Neural-network predictions (not calculations)

| compound | space group | theory | remark | predicted E_gap [eV] |
|---|---|---|---|---|
| Ac2 O6 Rb3 Tl1 | C2/m | ML-HSEsol | - | 2.75 |
| Ag1 F18 K1 Nb6 Sr1 | R3 | ML-DFT-HSE06 | - | 2.03 |
| Al7 O28 Sb1 W8 | P1 | an ML model of an optimally tuned hybrid with spin-orbit coupling | - | 2.40 |
| GeZnF6 | Fmmm | ML-DFT-HSE06 | - | 6.85 |
| SmGaO3 | Pnma | ML-DFT-HSE06 | 4f levels left out | 5.78 |
| Cr1 Mg1 O6 Ta1 Zn1 | P-1 | ML-DFT-HSE06 | - | 4.43 |
| Cu4 La5 O5 Ru2 | P-43m | ML-DFT-HSE06 | - | 0.00 |
| Al3 Li5 Lu2 S10 | P-1 | ML-DFT-HSE06 | - | 3.81 |
| As1 O1 Pa1 Ru1 | P4/nmm | ML-DFT-HSE06 | - | 0.00 |
| Bi1 Na1 Se2 | Fd-3m | ML-DD-RSH-CAM with spin-orbit coupling | - | 1.65 |
| Na4(SO4)2·3H2O | Fdd2 | ML-DFT-HSE06 | - | 7.06 |
| P2 Se4 Sn2 Te1 | P-3m1 | ML-HSE06+D3 | - | 0.24 |
| S3 Y1 | Cmcm | ML-DFT-HSE06 | - | 0.72 |
| Cu2 Na4 O3 | Cmcm | ML-DFT-HSE06 | - | 2.73 |
| NbSI3 | Pna21 | ML-HSE06+D3 | - | 1.85 |
| As1 Ca4 In1 S4 | Cmc21 | ML-DFT-HSE06 | - | 1.76 |